Neural-network predictions:

We ran ML-r²SCAN on YTl6Zn5Sn2F23 (P-3m1) and found that its conduction-band effective mass is 0.87 mₑ.